Machine-learning estimates, not calculations

Compound, Space group, System, Method, Result
m-ZrO2, -, O on Zr's site next to Si on Zr's site, ML-estimated HSE06, binding energy (positive if they attract) (O_Zr(+2) + Si_Zr(+1) → O_Zr–Si_Zr(+3)) 0.86 eV
monoclinic HfO2, -, Re-on-Hf substitution adjacent to substitutional Al on the Hf site, estimated HSE06, pair binding energy for a Fermi level at the conduction band's bottom -0.31 eV
sapphire (Al2O3), -, Li_Al-Ni_i complex, ML-predicted HSE06, fixed-charge binding energy (q = +3) 2.06 eV
wurtzite GaN, -, first-neighbour pair formed by substitutional C on the Ga site and a single Na atom replacing Ga, ML-estimated HSE06, neutral complex dissociation energy 4.46 eV
zircon-type HfSiO4, -, nearest-neighbor pair of Sr on the Si site and a Sb atom occupying a Si site, surrogate HSE06, binding energy (positive if they attract) (Sb_Si(-1) + Sr_Si(-2) → Sb_Si–Sr_Si(-3)) -0.26 eV
beta-Ga2O3, C2/m, Al at a Ga site next to P in place of one O atom, estimated HSE06, Fermi-level-dependent binding energy at mid-gap -0.16 eV
"Hf0.5Zr0.5O2 in hafnia's polar orthorhombic form, with Hf and Zr in alternate (001) planes", -, 1NN complex of the Ti_Zr substitutional defect with the Mg-on-Zr substitution, ML-estimated HSE06, binding energy (positive if they attract) (Mg_Zr(+1) + Ti_Zr(+1) → Mg_Zr–Ti_Zr(+2)) 0.26 eV